A fitted model's guesses for known or invented materials (not calculations)

Sn (I41/amd), dilute Ga solute by ML-r2SCAN meta-GGA => impurity solution energy relative to its pure element 0.3 eV